Properties predicted by machine learning for real and hypothetical materials.

Calculations on the BaTi0.5Ge0.5O3–Sr0.5Ca0.5Sn0.75Ge0.25O3 heterointerface on GdScO3(001) with an ML model of a dielectric-dependent hybrid + spin-orbit coupling (remark: this method failed a lab check) yield a conduction band lineup (Sr0.5Ca0.5Sn0.75Ge0.25O3 measured from BaTi0.5Ge0.5O3) of -0.58 eV.
Calculations on Y2KOF5 (space group I-4m2, #119) with ML-HSE06 yield an estimated energy gap of 7.10 eV.
Calculations on Ag2RbAsSe4 (space group P1, #1) with ML-r2SCAN+rVV10 yield a hole effective mass of 0.64 m_0.
With ML-r²SCAN, we obtain for Ta2HfN3(11-22) surface (space group P3112, #151) a vacuum work function of 3.77 eV.
With ML-r2SCAN+rVV10, we obtain for WSc4Lu2N8(0 1 1) surface (space group Imm2, #44) (from the bulk band edges) an ionization potential of 4.11 eV.
With ML-r2SCAN with HSE06's shift, we obtain for Zr-La-Sc-O glass (cation ratio Zr:La:Sc = 56:26:18) (remark: a learned potential made the glass; this method failed a lab check) an estimated Tauc bandgap Eg of 5.22 eV.
Calculations on Pb6Ba3S2Se7 (space group P-31m, #162) with ML-r2SCAN+rVV10 yield a shear elastic modulus of 26.4 GPa.
With ML-r2SCAN with HSE06's shift, we obtain for amorphous Si87C13 oxynitride with 33% N (remark: a learned potential made the glass; this method failed a lab check) an estimated Tauc bandgap Eg of 4.89 eV.
With ML-r2SCAN+U, we obtain for Mo4Re4Tl3KO28 (space group Cmc21, #36) an effective mass of electrons of 7.7 m_0.
Calculations on monolayer α-In2Se3 (tetrahedral indium down) contacted by titanium nitride (100) with ML-r2SCAN+rVV10 yield a work of adhesion W_adh for rigid separation of 0.57 J m⁻².
With ML-r2SCAN+rVV10 with HSE06 band edges, we obtain for a copper germanide (001) (Pmmn)/tin selenide (100) (Pnma) stack (remark: this method failed a lab check) a ΦBn of 0.43 eV.
Calculations on La2Pd3PtIn2 (space group P3m1) with ML-r²SCAN yield an intraband plasma frequency of 4.58 eV.
With ML-r2SCAN+rVV10, we obtain for amorphous Bi66Y34 oxynitride with 50% N (remark: a learned potential made the glass) a Young's modulus E of 57 GPa.
With ML-r²SCAN, we obtain for BeSiS3 (space group C2221, #20) a static dielectric constant of 7.4.
With ML-r²SCAN, we obtain for MgCsB5O10(1 1 -1) surface (space group P21/c, #14) an ionization potential of 6.15 eV.
With an ML model of a learned potential, we obtain for Al-Mg-Si-Ti-O glass (cation ratio Al:Mg:Si:Ti = 53:28:10:9) a mass density ρm of 2.89 g/cc.